These calculated values have been blurred a little, so none is exact

Task: estimate the approximate HSE06 result for Ta replacing a Hf atom beside a Sr atom occupying a Hf site in monoclinic HfO2 (space group P21/c) (remark: the host may rearrange around Sr_Hf(0)).
Answer: neutral binding energy 3.37 eV